Note: every value here is a machine-learned estimate of the named method's result; none was calculated or measured. Some random noise has been added.

In the estimated r2SCAN description of an extra Pt atom between lattice sites placed at the NiSi2 (fluorite type)-on-Si(110) interface (remark: an idealized interface), the minimum segregation energy (interface minus semiconductor interior, at the most favourable site) is -1.4 eV.
As for one Ta atom in an interstitial position placed at the PdCu3-on-Si(111) interface (remark: an idealized interface), the segregation energy per atom (most stable interface position minus a position inside the semiconductor) with estimated r2SCAN comes out at -1.58 eV.
We consider the Sr5Ge3 (relaxed from COD 8101451)/Si(110) interface with the Sc_i defect (remark: an idealized interface), for which the estimated r2SCAN segregation energy (minimum dopant energy over interface sites minus its energy within the semiconductor) is -1.9 eV.
Next is a single Cr interstitial located at the Si(110)/Gd3Si5 boundary (remark: an idealized interface), where estimated r2SCAN puts the bulk-to-interface transfer energy (dopant energy at the best interface site minus that in the semiconductor) at -3.2 eV.
In estimated r2SCAN, the segregation energy (energy change on moving the dopant from inside the semiconductor to its most stable interface site) associated with Ga at a site normally held by Si at the junction of Rh2Si (Co2Si type) and Si(110) (remark: an idealized interface) is -0.8 eV.
For a single Zn atom replacing Si at the Si(001) face beneath a layer of WSi2 (remark: an idealized interface), we find the estimated r2SCAN segregation energy (minimum dopant energy over interface sites minus its energy within the semiconductor) to be -1.3 eV.
The estimated r2SCAN result for the dopant segregation energy (positive if the dopant prefers the semiconductor interior to every interface site) of the Sc_i defect in the interfacial region of Ru/Si(111) (remark: an idealized interface) is -2.66 eV.
Evaluating the bulk-to-interface transfer energy (dopant energy at the best interface site minus that in the semiconductor) for one Mg atom in place of a host Si atom where amorphous Zr0.9Al0.1O1.95 meets Si(001) (remark: an idealized interface; a learned potential made the glass) with estimated r2SCAN gives -0.85 eV.
Note on the Hf_i defect at the junction of amorphous CaO and Si(001) (remark: an idealized interface; a learned potential made the glass): dopant segregation energy (positive if the dopant prefers the semiconductor interior to every interface site) with estimated r2SCAN is -4.5 eV.
The table lists the estimated r2SCAN interface segregation energy (lowest-energy interface site minus semiconductor bulk site) for the Pd_i defect at an interface site in the Sn (white tin)/Si(111) stack (remark: an idealized interface) as about -1.6 eV.
The estimated r2SCAN value of the dopant segregation energy (best interface site relative to the semiconductor interior, negative if the interface is preferred) for the Sb-on-Ge substitution placed at the Sc5Si3-on-Ge(001) interface (remark: an idealized interface) is -1.4 eV.
With estimated r2SCAN, the minimum segregation energy (interface minus semiconductor interior, at the most favourable site) for As substituting for Si located at the Si(110)/GdSi2 boundary (remark: an idealized interface) is about -1.31 eV.
The entry for the In (body-centred tetragonal)/SiGe(001) heterointerface hosting one Ti atom in an interstitial position (remark: an idealized interface) records the estimated r2SCAN dopant segregation energy as -1.77 eV.
Q: What is the estimated r2SCAN best-site segregation energy (interface minus semiconductor interior) for PdCu3 (relaxed from COD 5910109) on Si(111) with the B_i defect at the interface (remark: an idealized interface)? A: -2.8 eV.
Q: What is the estimated r2SCAN energy of segregation (dopant at the optimal interface site minus dopant in the semiconductor) for substitutional C on the Si site at the NbAl3/Si(111) interface (remark: an idealized interface)? A: about -0.9 eV.
Based on estimated r2SCAN, the solute segregation energy (energy with the dopant at its preferred interface site less that with it in the semiconductor) for interstitial Nb at an interface site in the Ti5Ge3/Ge(001) stack (remark: an idealized interface) is estimated at -3.49 eV.
If estimated r2SCAN is used for one F atom in an interstitial position located at the Si(111)/YRh (relaxed from COD 2310893) boundary (remark: an idealized interface), the resulting solute segregation energy (energy with the dopant at its preferred interface site less that with it in the semiconductor) is about -1.00 eV.
For Cr at an interstitial site at the interface between Pt and Ge(001) (remark: an idealized interface), the estimated r2SCAN minimum segregation energy (interface minus semiconductor interior, at the most favourable site) is -2.4 eV.
